Machine-learning estimates, not calculations

Task: estimate the ML-predicted r2SCAN+rVV10 result for a film of platinum silicide (100) on bismuth oxyiodide (001) (remark: this method failed a lab check: work of separation).
Answer: work of separation 0.34 J/m²